Learned estimates of DFT results for possibly hypothetical materials:

| Formula | Symmetry | Theory | Dielectric loss factor ε″ at 633 nm wavelength |
|---|---|---|---|
| Ni2Pt5Cu2 | C2/m | ML-DFT (r2SCAN) | 23.6 |